Throughout this document, values are a machine-learned model's estimates of what the named functional would produce, not calculations or measurements. Some random noise has been added.

When interstitial Ru at the Ge(110) face beneath a layer of TiNiGa (remark: an idealized interface) is treated with ML-predicted r2SCAN, the energy of segregation (dopant at the optimal interface site minus dopant in the semiconductor) is -2.8 eV.
Next is one B atom in place of a host Si atom at the boundary between Si(110) and a film of Nb3Rh (remark: an idealized interface), where ML-predicted r2SCAN puts the interface segregation energy (lowest-energy interface site minus semiconductor bulk site) at -0.91 eV.
In the ML-predicted r2SCAN description of the WGe2/Si(110) interface with the N_i defect (remark: an idealized interface), the best-site segregation energy is -1.3 eV.
Q: What is the ML-predicted r2SCAN segregation energy (minimum dopant energy over interface sites minus its energy within the semiconductor) for the P_Ge substitutional defect placed at the LaZn5 (relaxed from COD 2233312)-on-Ge(001) interface (remark: an idealized interface)? A: about -1.13 eV.
Applied to Al occupying one Si site where Ti3Rh5 (relaxed from COD 1523696) meets Si(110) (remark: an idealized interface), ML-predicted r2SCAN gives the segregation energy (dopant energy at the best interface site minus that inside the semiconductor) as -1.3 eV.
[ML-predicted r2SCAN] The segregation energy (best interface site versus semiconductor bulk, negative values favour pile-up) for a single C interstitial at the interface of TaSn2 on Si(001) (remark: an idealized interface) is about -3.15 eV.
For the interface segregation energy (referenced to the dopant inside the semiconductor, negative if the best interface site attracts it) for N occupying one Si site at the junction of Ti2Cu3 (relaxed from COD 1525232) and Si(001) (remark: an idealized interface), the ML-predicted r2SCAN value is about -3.9 eV.
The ML-predicted r2SCAN result for the dopant segregation energy (positive if the dopant prefers the semiconductor interior to every interface site) of B at a site normally held by Si in the interfacial region of amorphous Y2O3/Si(001) (remark: an idealized interface; a learned potential made the glass) is -0.2 eV.
